Machine-learning estimates for known or invented materials

Bi4MgS7 (P-3m1)
functional: ML-r2SCAN+rVV10 and r2SCAN
infrared intensity sum: 9311 km/mol

Y3VO5(OH)3 (P2_1/m, no. 11)
functional: ML-r2SCAN+U and HSE06
infrared intensity sum: 10325 km/mol